At the ML-DFT (r2SCAN) level, a (11-20)-oriented AlV16In5Au4 surface [R3m, #160] shows a work function of 4.16 eV.